Q: What does ML-HSE06, on the structure from r²SCAN+U give for calcium ferrite [Imma]?
A: The high-frequency dielectric constant is 4.64.

Q: What does ML-r²SCAN give for an isolated Pt impurity in bismuth [I41/amd]?
A: The E_sol relative to the pure solute element is 0.26 eV.

Q: What does ML-r²SCAN give for a crystalline Nb3W electrode on a-ZrO2, with 4.5 O/nm² at the interface (remark: a learned potential made the glass)?
A: The unrelaxed work of separation is 3.49 J/m2.

Task: estimate the ML-r²SCAN with HSE06 band edges result for Ti3Au in contact with Ge(100) (remark: this method failed a lab check).
Answer: n-type SBH 0.45 eV

Q: What does ML-r²SCAN with HSE06's shift give for arsenic-tellurium-selenium glass (27 at.% As, 54 at.% Te and 19 at.% Se) (remark: a learned potential made the glass; this method failed a lab check)?
A: The predicted Tauc gap is 0.77 eV.

Q: What does ML-r²SCAN+rVV10 give for AgCuI2Te2Sc2 [Cc]?
A: The modulus of elasticity in shear is 16.6 GPa.

Q: What does ML-r²SCAN+rVV10 give for cubic CaTe(100) covered by cubic LaTe(100) (remark: this method failed a lab check)?
A: The W_sep is 0.65 J/m2.

Q: What does an ML model of the study of a defect (r²SCAN, against HSE06's band edges, with one trapped carrier's self-interaction removed) give for H at an interstitial site in zinc metastannate [R3c] (remark: further charges may be stable)?
A: The ΔHf of the defect at EF = E_VBM + Eg/2 in its most favorable growth limit is -0.39 eV.

Task: estimate the ML-r²SCAN+rVV10 with HSE06 band edges result for monolayer Bi2Te3 on Ti(10-11) (remark: this method failed a lab check).
Answer: n-type SBH -0.61 eV

Task: estimate the ML-r²SCAN+rVV10 result for the Au(001)/La-terminated X1 oxyorthosilicate-type La2SiO5(010) interface (remark: this method failed a lab check).
Answer: W_sep 0.77 J/m2

Task: estimate the ML-r²SCAN+rVV10 result for the Cd30SnSe21S11(010) surface [Cm].
Answer: specific surface energy 0.49 J/m2

Task: estimate the ML-r²SCAN+rVV10 result for Cmc21 Ge2ON2(110) on P-3m1 BaMg2P2(10-11) (remark: this method failed a lab check).
Answer: W_sep 1.51 J/m2

Task: estimate the ML-r²SCAN result for the Pd impurity in W at T = 600 K.
Answer: Gibbs energy of GB segregation -1.51 eV

Task: estimate the ML-r²SCAN+rVV10 result for amorphous Si72W15Co13 oxide (remark: a learned potential made the glass).
Answer: E 54 GPa

Task: estimate the ML-r²SCAN result for a crystalline Hf3YN4 electrode on a-Al2O3 (remark: a learned potential made the glass).
Answer: unrelaxed work of separation 1.31 J/m2

Task: estimate the ML-r²SCAN result for TiPt3 in contact with BAs(110).
Answer: interface energy E_int 1.35 J/m2

Task: estimate the ML-r²SCAN result for ScRh2CuPt [P1].
Answer: bare plasma frequency ωpl 3.52 eV

Task: estimate the ML-r²SCAN with HSE06's shift result for amorphous Ba42Ti33Hf18Al7 oxide (remark: a learned potential made the glass; this method failed a lab check).
Answer: predicted Tauc gap 4.78 eV

Task: estimate the ML-HSE06 result for ErTa7O19 [P-6c2].
Answer: high-frequency dielectric constant 4.64

Q: What does ML-r²SCAN give for BaTi2Zn4Se2O15 [Imm2] (at 300 K)?
A: The lattice thermal conductivity κl in the absence of isotopic disorder is 3.12 W/(m K).

Q: What does ML-r²SCAN with HSE06's shift give for amorphous La53Si34Ti13 oxide (remark: a learned potential made the glass; this method failed a lab check)?
A: The predicted Tauc gap is 4.79 eV.

Q: What does ML-HSE06 give for Rb2Na2Mg3Cu6Te8 [R-3m]?
A: The predicted band gap Eg is 1.53 eV.

Q: What does ML-r²SCAN+D4 give for the (11-20) surface of La2UI6 [P-6]?
A: The work function Φ is 3.58 eV.

Q: What does ML-r²SCAN+rVV10 with HSE06 band edges give for monolayer ZrS2 on Zr(0001) (remark: this method failed a lab check)?
A: The n-type SBH is 0.56 eV.